Within ML-DFT (r2SCAN), orthorhombic intermetallic Ca₃Mg₂Ga (space group #65) is found to have a reflectivity (633 nm) of 59.6 %.

Within ML-DFT (r2SCAN), Mg2HfRh5B2 (space group P4/mbm) is found to have a reflectivity (633 nm) of 48.9 %.

Within ML-DFT (r2SCAN), monoclinic TiMnVGeMo₄ (space group #11) is found to have a reflectivity (633 nm) of 59.4 %.

LaAuCo3 (space group I4mm) was studied in ML-DFT (r2SCAN), where its reflectivity (633 nm) equals 57.4 %.